Surrogate-model predictions

## Co2MnGa (100)/ZrIr3 (100) stack
surrogate r2SCAN+rVV10 results
work of separation: 6.6 J/m²

## MoSi2 (001)/Y6WO12 (11-20) stack
surrogate r2SCAN+rVV10 results
remark: this method failed a lab check: work of separation
work of separation: 1.2 J/m²

## I4/mcm Ni2B(101) on Fm-3m Ac(100)
surrogate r2SCAN+rVV10 results
work of separation: 3.4 J/m²

## Pnma PtSi(011) on P6/mmm YGa2(11-20)
surrogate r2SCAN+rVV10 results
work of separation: 2.2 J/m²